Machine-learning estimates, not calculations

| Formula | Space group | System | Functional | Result |
|---|---|---|---|---|
| cubic boron monoarsenide | No. 216 | Si incorporated on the B sublattice neighboring O at an interstitial site | surrogate HSE06 | binding energy (positive if they attract) (Fermi level at the valence band's top) 0.09 eV |
| wurtzite GaN | P63mc | Ca on Ga's site next to Ge on Ga's site | surrogate HSE06 | binding energy (positive if they attract) (Ca_Ga(0) + Ge_Ga(+1) → Ca_Ga–Ge_Ga(+1)) 0.25 eV |
| α-quartz silicon dioxide | No. 154 | C incorporated on the Si sublattice neighboring I incorporated on the O sublattice | ML-HSE06 | binding energy (positive if they attract) (C_Si(+1) + I_O(+2) → C_Si–I_O(+3)) 1.23 eV |
| cubic aluminium arsenide | - | Zr incorporated on the Al sublattice neighboring Ni at an interstitial site | ML-estimated HSE06 | binding energy (positive if they attract) (Zr_Al(+1) + Ni_i(+1) → Zr_Al–Ni_i(+2)) -0.18 eV |
| CuAu-I ordered GaInAs₂ | - | Al incorporated on the Ga sublattice neighboring Na at an interstitial site, alloy in an ordered configuration | ML-HSE06 | binding energy (positive if they attract) (Al_Ga(0) + Na_i(+1) → Al_Ga–Na_i(+1)) -0.04 eV |
| beta-Ga2O3 | C2/m | S on O's site next to Ta on Ga's site | ML-HSE06 | binding energy (positive if they attract) (S_O(0) + Ta_Ga(+1) → S_O–Ta_Ga(+1)) -0.24 eV |
| alpha-SnO | P4/nmm | Te on O's site next to Y on Sn's site | ML-estimated HSE06 | binding energy (positive if they attract) (Fermi level at the conduction band's bottom) 0.13 eV |
| monoclinic ZrO2 | P21/c | Sr on Zr's site next to W on Zr's site | ML-HSE06 | binding energy (positive if they attract) (Sr_Zr(0) + W_Zr(+2) → Sr_Zr–W_Zr(+2)) 0.33 eV |
| rutile germanium oxide | No. 136 | N incorporated on the O sublattice neighboring C at an interstitial site | ML-estimated HSE06 | binding energy (positive if they attract) (N_O(0) + C_i(+3) → N_O–C_i(+3)) 3.05 eV |
| cubic diamond (carbon) | - | substitutional Mg neighboring substitutional Ru | estimated HSE06 | binding energy (positive if they attract) (Mg_C(0) + Ru_C(+2) → Mg_C–Ru_C(+2)) 4.66 eV |
| sinoite (disilicon dinitride oxide) | - | C incorporated on the Si sublattice neighboring Ge incorporated on the Si sublattice | ML-estimated HSE06 | binding energy (positive if they attract) (C_Si(-2) + Ge_Si(-2) → C_Si–Ge_Si(-4)) -0.91 eV |
| wurtzite aluminium nitride | - | Ni incorporated on the Al sublattice neighboring Ti incorporated on the Al sublattice | ML-HSE06 | binding energy (positive if they attract) (between neutral defects) 2.75 eV |
| bixbyite indium sesquioxide | No. 206 | B incorporated on the In sublattice neighboring Zn incorporated on the In sublattice | ML-predicted HSE06 | binding energy (positive if they attract) (Fermi level at mid-gap) 0.12 eV |
| InGaZnO4 | P2/m | Mg on Zn's site next to Sc on Ga's site, an ordered alloy | ML-predicted HSE06 | binding energy (positive if they attract) (Mg_Zn(0) + Sc_Ga(0) → Mg_Zn–Sc_Ga(0)) 0.02 eV |
| 2H-WSe2 | P63/mmc | F on Se's site next to a vacancy of W | ML-HSE06 | binding energy (positive if they attract) (F_Se(+1) + v_W(-1) → F_Se–v_W(0)) 1.92 eV |
| diamond cubic elemental silicon | - | substitutional P neighboring H at an interstitial site | ML-HSE06 | binding energy (positive if they attract) (Fermi level at the valence band's top) -0.48 eV |
| m-hafnium dioxide | - | I incorporated on the O sublattice neighboring Cu at an interstitial site | surrogate HSE06 | binding energy (positive if they attract) (I_O(+3) + Cu_i(+2) → I_O–Cu_i(+5)) -0.95 eV |
| monoclinic HfZrO₄ (hafnium zirconate) | No. 7 | Y incorporated on the Hf sublattice neighboring Zn incorporated on the Hf sublattice, alloy in an ordered configuration | estimated HSE06 | binding energy (positive if they attract) (Y_Hf(-1) + Zn_Hf(+1) → Y_Hf–Zn_Hf(0)) 0.84 eV |
| Cu2O | Pn-3m | Sr on Cu's site next to Zr on Cu's site | ML-HSE06 | binding energy (positive if they attract) (Fermi level at the conduction band's bottom) 0.45 eV |
| wurtzite beryllia | No. 186 | P incorporated on the O sublattice neighboring S incorporated on the O sublattice | ML-HSE06 | binding energy (positive if they attract) (P_O(+3) + S_O(+1) → P_O–S_O(+4)) 0.59 eV |
| zircon-type hafnium orthosilicate | - | N incorporated on the O sublattice neighboring Ti incorporated on the Hf sublattice | estimated HSE06 | binding energy (positive if they attract) (N_O(+2) + Ti_Hf(0) → N_O–Ti_Hf(+2)) 0.64 eV |
| wurtzite zinc(II) oxide | No. 186 | Mg incorporated on the Zn sublattice neighboring N incorporated on the O sublattice | ML-estimated HSE06 | binding energy (positive if they attract) (between neutral defects) 0.01 eV |
| sapphire (aluminium oxide) | - | Al vacancy neighboring Co at an interstitial site | ML-HSE06 | binding energy (positive if they attract) (v_Al(-1) + Co_i(+2) → v_Al–Co_i(+1)) 3.88 eV |
| zircon (ZrSiO₄) | - | As incorporated on the Si sublattice neighboring Zn incorporated on the Si sublattice | ML-HSE06 | binding energy (positive if they attract) (between neutral defects) 4.34 eV |
| h-boron nitride | - | Mg incorporated on the B sublattice neighboring Cu at an interstitial site | ML-estimated HSE06 | binding energy (positive if they attract) (Mg_B(-1) + Cu_i(-1) → Mg_B–Cu_i(-2)) 0.44 eV |
| 4H-carborundum | - | Ge incorporated on the C sublattice neighboring K at an interstitial site | surrogate HSE06 | binding energy (positive if they attract) (Ge_C(0) + K_i(+1) → Ge_C–K_i(+1)) 0.2 eV |
| sphalerite zinc(II) selenide | - | P incorporated on the Zn sublattice neighboring Li at an interstitial site | ML-predicted HSE06 | binding energy (positive if they attract) (P_Zn(+1) + Li_i(+1) → P_Zn–Li_i(+2)) -0.21 eV |
| hexagonal La2O3 | P-3m1 | Al on La's site next to C on O's site | estimated HSE06 | binding energy (positive if they attract) (Fermi level at the conduction band's bottom) 0.17 eV |
| 2H-WS2 | P63/mmc | Fe on W's site next to Re on W's site | surrogate HSE06 | binding energy (positive if they attract) (between neutral defects) 0.23 eV |
| cubic zinc telluride | - | Si incorporated on the Zn sublattice neighboring Be at an interstitial site | ML-estimated HSE06 | binding energy (positive if they attract) (between neutral defects) 1.04 eV |
| zinc-blende SiGe | - | As incorporated on the Si sublattice neighboring Mn at an interstitial site, alloy in an ordered configuration | surrogate HSE06 | binding energy (positive if they attract) (As_Si(+1) + Mn_i(+1) → As_Si–Mn_i(+2)) -0.23 eV |
| rutile SnO2 | P42/mnm | N on O's site next to interstitial Fe | ML-estimated HSE06 | binding energy (positive if they attract) (N_O(0) + Fe_i(+1) → N_O–Fe_i(+1)) 1.14 eV |